Values estimated by a neural network (not calculations)

amorphous Si54La34Sr12 oxynitride with 9% N by ML-r²SCAN (remark: a learned potential made the glass) → predicted bandgap with tail states 3.84 eV
Ga5Bi3Rh6S20 (space group P21/m, No. 11) by ML-r2SCAN and r2SCAN+rVV10 → electronic dielectric constant 11.5